# Properties predicted by machine learning for real and hypothetical materials

Within ML-r2SCAN, the (131) surface of K2Cr2PuS6 (space group C2/m) (from the bulk band edges) is found to have an E_vac − E_VBM of 4.7 eV.
Within ML-r2SCAN+rVV10, CaCd2P2 (0001) on SrCO3 (101) (remark: this method failed a lab check) is found to have a work of interfacial separation of 0.5 J/m².
Within ML-r2SCAN, the (131) surface of Sc2RhSn6 (space group Cmmm) is found to have a vacuum work function of 4.2 eV.
Ta (110)/Y2SiO5 (−111) was studied in ML-r2SCAN+rVV10 with HSE06 band edges, where its barrier height ΦBn equals 2.3 eV.
ScP5S14 (space group Pnma) was studied in ML-r2SCAN, where its incompressibility equals 13 GPa.
Within ML-r2SCAN+U, Ca3Nb3V3Fe2Po8O12 (space group P1) (remark: without LO-TO splitting) is found to have an ω_max(Γ) of 753 cm⁻¹.
Within ML-GW (G0W0 from HSE06), Zr4CSe3S16 (space group P-1) is found to have a predicted band gap of 2.5 eV.
Within an ML model of the study of a defect (r2SCAN+rVV10, against HSE06's band edges), a substitutional Li impurity at the Ag site in Ag2HgGeTe2Se2 (space group C2) (remark: further charges may be stable) is found to have a mid-gap defect formation energy in the most favourable chemical-potential limit of 0.2 eV.
Fe on In's site in InAlSb2 (space group R3m) was studied in ML-DD-RSH-CAM (remark: further charges may be stable), where its transition level ε(0/-1) measured from the VBM equals 0.3 eV.
The (110) surface of MgAl2SiAs4 (space group Pmn21) was studied in ML-r2SCAN+rVV10, where its E_vac − E_VBM equals 5.5 eV.
Within ML-r2SCAN+rVV10, Cd3ZnCl8 (space group R-3m) is found to have a predicted band gap of 4.1 eV.
Within ML-r2SCAN+rVV10, a two-layer (BrO)2SO4 slab (remark: this method failed a lab check) is found to have an interlayer separation energy of 0.21 J/m².
Within ML-r2SCAN+rVV10, CsLiCdSe2 (space group I-4m2) is found to have an electron effective mass m* of 0.23 m0.
A dilute S impurity in W (space group Pm-3n) was studied in ML-r2SCAN, where its enthalpy of solution from the pure element equals 2.3 eV.
tetragonal BaTiO3 (100) on MoSe2 (0001) was studied in ML-r2SCAN+rVV10 (remark: this method failed a lab check), where its work of interfacial separation equals 0.5 J/m².
Within ML-r2SCAN+rVV10 with HSE06 band edges, a Ni5Ge3 (110)/GaP (110) stack (remark: this method failed a lab check) is found to have a barrier height ΦBn of 1.3 eV.
Within ML-HSE06, Ca7Pt24GeO48 (space group Cmmm) is found to have a predicted band gap of 0.4 eV.
amorphous Al72Y28 oxide was studied in ML-r2SCAN with HSE06's shift (remark: a learned potential made the glass; this method failed a lab check), where its predicted Tauc gap equals 5.8 eV.
Within ML-HSE06, a-Ga7Ta4Te89 (remark: a learned potential made the glass) is found to have a predicted bandgap without tail states of 1.2 eV.
Within an ML model of a dielectric-dependent hybrid with spin–orbit coupling, a SrSnxTi1−xO3 (x = 0.75)/LaScO3 heterostructure on La0.5Y0.5ScO3(001) (remark: this method failed a lab check) is found to have a VBO (SrSn0.75Ti0.25O3 − LaScO3) of -0.4 eV.
A neutral Ca-site vacancy in SmCo2Ca (space group Pmma) (Ca-rich conditions) was studied in ML-r2SCAN, where its ΔEf equals 1.6 eV.
Sr2Ag12Sn7 (space group P-6) was studied in ML-r2SCAN, where its predicted band gap equals 0.0 eV.
The (114) surface plane of AgGa2 (space group I41/acd) was studied in ML-r2SCAN, where its γ_surf equals 0.6 J/m².
Cu2CdSnTe4 (001) on top of Ag2ZnSiS4 (010) was studied in ML-r2SCAN+rVV10 with HSE06 band edges, where its VBO (Cu2CdSnTe4 − Ag2ZnSiS4) equals 1.6 eV.
Within ML-r2SCAN, the S_Se–Se_S double antisite in ordered CdSe0.25S0.75 (space group P-43m) (charge: 0) is found to have a formation energy of a pair of neighbouring anti-site defects of 0.0 eV.
A dilute Ag solute in Bi (space group R-3m) was studied in ML-r2SCAN+rVV10, where its enthalpy of solution from the pure element equals 1.1 eV.
A substitutional Li impurity at the Cd site in CdNpF6 (space group Fm-3m) was studied in ML-r2SCAN with HSE06 band edges (remark: further charges may be stable), where its transition level ε(0/-1) measured from the VBM equals 1.6 eV.
Within ML-r2SCAN, a neutral N-site vacancy in HfCrN (space group Pmn21) (N-rich conditions) is found to have a ΔEf of 3.6 eV.
a-(Ta2O5)0.508(HfO2)0.281(ZrO2)0.156(Nb2O5)0.055 was studied in ML-r2SCAN+rVV10 (remark: a learned potential made the glass), where its E equals 101 GPa.
Within ML-r2SCAN, Sr2SnS4 (space group P21/m) is found to have an incompressibility of 35 GPa.
a NaxAg1−xSbO3 (x = 0.5)/AgNbO3 heterostructure on SrTiO3(001) was studied in an ML model of a dielectric-dependent hybrid with spin–orbit coupling (remark: this method failed a lab check), where its CBO (AgNbO3 − Na0.5Ag0.5SbO3) equals 0.9 eV.
Within ML-r2SCAN, Y6AsP2S3 (space group C2/m) is found to have an intrinsic resistivity at 300 K of 19 μΩ-cm.